Machine-learning estimates, not calculations

C in Fd-3m, O at a C site paired with a Zn atom occupying a C site
functional: surrogate HSE06
pair binding energy at total charge -1: 5.29 eV

HfSiO4 in I41/amd, complex of a Hf atom occupying a Si site and Mo replacing a Hf atom
functional: ML-estimated HSE06
binding energy (positive if they attract) (Hf_Si(0) + Mo_Hf(-2) → Hf_Si–Mo_Hf(-2)): 0.94 eV

wurtzite GaN, interstitial Cl atom as a nearest neighbour of S at a site normally held by N
functional: ML-estimated HSE06
energy lowering upon pairing, S_N(+1) + Cl_i(-1) → S_N–Cl_i(0): 0.58 eV

ZB InP, Ni interstitial beside interstitial N
functional: ML-predicted HSE06
energy gain upon N_i(-1) + Ni_i(0) → N_i–Ni_i(-1): 0.64 eV